ML estimates for real and hypothetical materials:

| formula | symmetry | system | method | remark | result |
|---|---|---|---|---|---|
| Mg0.25Zn0.75O/In0.1875Al0.5Ga0.3125N on GaN(10−10) | - | - | ML-HSE06+SOC | this method failed a lab check | electron barrier from Mg<sub>0.25</sub>Zn<sub>0.75</sub>O into In<sub>0.1875</sub>Al<sub>0.5</sub>Ga<sub>0.3125</sub>N 0.04 eV |
| Mg<sub>3</sub>Ir<sub>4</sub>Bi<sub>4</sub> | #71 | - | ML-r2SCAN meta-GGA | - | E<sub>f</sub> -0.05 eV per atom |
| BaInSn<sub>6</sub>(211) | #38 | - | ML-r2SCAN meta-GGA | - | workfunction 3.71 eV |
| a-Si<sub>0.7</sub>Y<sub>0.3</sub>O<sub>1.85</sub>/InGaP<sub>2</sub> insulator-semiconductor interface | - | - | ML-r2SCAN with hybrid band edges | a learned potential made the glass; this method failed a lab check | CBO (Si<sub>0.7</sub>Y<sub>0.3</sub>O<sub>1.85</sub> minus InGaP<sub>2</sub>) 3.10 eV |
| Ni<sub>8</sub>N<sub>4</sub>O | #166 | - | ML-r2SCAN meta-GGA | - | modulus of elasticity in shear 66 GPa |
| RbSb<sub>2</sub>F<sub>7</sub>(010) | #15 | from the bulk band edges | ML-HSE06 hybrid DFT | - | VBM depth below vacuum 7.72 eV |
| Sr<sub>2</sub>ZnAsN | #123 | - | ML-HSE06 hybrid DFT | - | predicted energy gap 0.00 eV |
| Mg<sub>4</sub>Al<sub>11</sub>Ge<sub>4</sub>BP<sub>20</sub> | #1 | - | ML-r2SCAN meta-GGA | - | modulus of elasticity in shear 46.2 GPa |
| 6H-SiC(000-1) covered by AuCu<sub>3</sub> | - | - | ML-r2SCAN with HSE06 band edges | this method failed a lab check | electron Schottky barrier 1.15 eV |
| Ca2LaBiN | P4/mmm | - | ML-r2SCAN+rVV10 | - | bulk modulus B<sub>0</sub> 65 GPa |
| YCo9Ge4 | I4/mcm | (001) surface | ML-r2SCAN meta-GGA | - | workfunction 3.78 eV |
| Fm-3m LaP(100)/I-42d CuInS<sub>2</sub>(110) interface | - | - | ML-r2SCAN+rVV10 with HSE06 band edges | - | hole barrier from LaP into CuInS<sub>2</sub> 0.57 eV |